ML-r²SCAN with HSE06 band edges gives an O_{i} center in monoclinic Cu4O(AsO4)2 (P2_1/c) (remark: further charges may be stable) a (0/+) defect level above the top of the valence band of 1.08 eV.

ML-HSE06 predicts that a H_{i} center in monoclinic Zr4Sn3GeO16 (P2/c) (remark: further charges may be stable) has a (0/+) defect level above the top of the valence band of 4.45 eV.

ML-r²SCAN with HSE06 band edges predicts that a H_{i} center in rhombohedral Na8TaNb7O24 (R3) (remark: further charges may be stable) has a (0/+) defect level above the top of the valence band of 4.13 eV.

ML-r²SCAN with HSE06 band edges predicts that a Pr_{Ca} center in orthorhombic monocalcium gallate (Pna2_1) (remark: further charges may be stable; 4f levels left out) has a (0/+) defect level above the top of the valence band of 4.83 eV.

ML-HSE06 predicts that an Al_{Zn} center in orthorhombic Mg2ZnSe2S (Cmc2_1) (remark: further charges may be stable) has a (0/+) defect level above the top of the valence band of 3.50 eV.

ML-r²SCAN with HSE06 band edges gives a Ni_{Mg} center in orthorhombic barium magnesium tetrafluoride (Cmc2_1) (remark: further charges may be stable) a (0/+) defect level above the top of the valence band of 2.62 eV.

ML-r²SCAN with HSE06 band edges predicts that a H_{i} center in triclinic hafnium titanate (P-1) (remark: further charges may be stable) has a (0/+) defect level above the top of the valence band of 3.92 eV.

ML-HSE06 gives Se on F's site in ScF3 (Pm-3m) (remark: further charges may be stable) a (0/+) defect level above the top of the valence band of 3.99 eV.

ML-r²SCAN with HSE06 band edges predicts that an Ir_{Sn} center in tetragonal magnesium tin nitride (I-42d) (remark: further charges may be stable) has a (0/+) defect level above the top of the valence band of 1.79 eV.

ML-r²SCAN with HSE06 band edges predicts that a Zr_{Sm} center in cubic samarium metaborate (Fm-3c) (remark: further charges may be stable; 4f levels left out) has a (0/+) defect level above the top of the valence band of 4.72 eV.

ML-HSE06 gives a Va_{Y} center in tetragonal Sr2YN3 (P-4m2) (remark: further charges may be stable) a (0/+) defect level above the top of the valence band of 0.88 eV.

ML-HSE06 predicts that a Cl_{O} center in monoclinic WTe3O12 (P2) (remark: further charges may be stable) has a (0/+) defect level above the top of the valence band of 3.14 eV.